Properties predicted by machine learning for known or invented materials.

formula; symmetry; theory; Debye temperature [K]
Al4Sb3P; Pmm2; ML-r2SCAN+rVV10; 336
HfW3C4; R3m; ML-r2SCAN meta-GGA; 598
Ba2InZr7; P1; ML-r2SCAN meta-GGA; 217
ZrGa2Al5; I4/mmm; ML-r2SCAN meta-GGA; 371